- Fm-3m Mg2Ge(110) on R-3m CaCN2(01-12): ML-r2SCAN+rVV10 with HSE06 band edges valence band step from CaCN2 to Mg2Ge 3.0 eV
- WRh2Zn (space group I4/mmm, tetragonal): ML-DFT (r2SCAN) K0 264 GPa
- VSb2/ZnO(000-1): ML-r2SCAN with HSE06 band edges (remark: this method failed a lab check) ΦBn 0.4 eV
- Ba24Mn7SiO40 (space group I-4m2, tetragonal): ML-r2SCAN+U me* 9 mₑ
- BeZnSe2 (space group P-4m2), Se migration by the interstitial mechanism, path: the easiest: ML-r2SCAN+rVV10 on a learned potential's paths activation energy for migration 0.2 eV
- Cs3Sc(AsO4)2 (space group P-3m1, trigonal): ML-HSE06 with spin-orbit coupling where it matters, over all directions me* 0.6 mₑ
- SrS3 (space group P-421m, tetragonal): ML-DFT (r2SCAN) low-frequency dielectric constant 13
- GdSn22SbSe48 (space group Cmm2): ML-r2SCAN, with PBEsol's ε∞ low-frequency dielectric constant 16
- crystalline HfTi/a-HfO2, interfacial oxygen 2 nm⁻²: ML-DFT (r2SCAN) (remark: a learned potential made the glass) unrelaxed work of adhesion 4.1 J m-2
- Sn(NH3)IF (space group P1, triclinic): ML-DFT (r2SCAN) estimated energy band gap 3.1 eV
- Mo, dilute As impurity: ML-DFT (r2SCAN) solution energy E_sol (elemental solute reference) 0.5 eV
- CaAl2Se4 (space group Fddd, orthorhombic), (134) face: ML-r2SCAN+rVV10 specific surface energy 0.5 J m-2
- amorphous Nb16.2Si9.5Ti4.9O69.4: ML-r2SCAN+rVV10 (remark: a learned potential made the glass) mass per unit volume 3.5 g/cm³
- a-LuO1.09N0.27/Si stack: ML-r2SCAN with hybrid band edges (remark: a learned potential made the glass; this method failed a lab check) electron tunneling barrier 1.3 eV
- ErMn6Ni2Ge7 (space group C2/m, monoclinic): ML-DFT (r2SCAN) direction-averaged coefficient of linear thermal expansion (CLTE) at 300 K 16 10⁻⁶/K
- amorphous Te46As37W17 oxide: ML-DFT (r2SCAN) (remark: a learned potential made the glass) static dielectric constant ε0 18
- I4/mmm TiAl3(001) on P-4m2 CdZnTe2(100) [zincblende (110)]: ML-r2SCAN+rVV10 with HSE06 band edges (remark: this method failed a lab check) ΦBn 0.4 eV
- Pd4Pt3 (space group R-3m, rhombohedral), (0001) face: ML-DFT (r2SCAN) specific surface energy 1.5 J m-2
- rocksaline MgMoN2(10-12) on top of tetragonal Pb2ZrTiO6(110) [perovskite (100)]: ML-r2SCAN+rVV10 with HSE06 band edges valence band step from Pb2ZrTiO6 to MgMoN2 2.6 eV
- InAlO (space group Pm), (110) surface: ML-DFT (r2SCAN) E_vac − EF 4.0 eV
- hexagonal NbN(10-10) contact to δ-UO3(100): ML-r2SCAN+rVV10 with HSE06 band edges (remark: this method failed a lab check) ΦBn 0.5 eV
- K3TlRu2O8 (space group P-3m1, trigonal): ML-r2SCAN+U (remark: without LO-TO splitting) maximum zone-center phonon frequency (no LO-TO splitting) 866 1/cm
- HfIr3/4H-SiC(000-1): ML-r2SCAN with HSE06 band edges (remark: this method failed a lab check) ΦBn 1.2 eV
- Pb6SnO8 (space group F-43m, cubic): ML-DFT (r2SCAN) mh* 3 mₑ